Rough figures, taken from calculations and perturbed at random.

In the approximate r2SCAN meta-GGA description of Rh-doped Cu at 750 K, the most negative segregation energy is about -0.4 eV.
For Ir-doped Pd at 400 K, the approximate r2SCAN meta-GGA most negative segregation energy is -0.13 eV.
Here the most negative segregation energy for Ge in Cu at 750 K is given by approximate r2SCAN meta-GGA as about -0.53 eV.
For Tl-doped Ti at 600 K, the approximate r2SCAN meta-GGA most negative segregation energy is -0.50 eV.
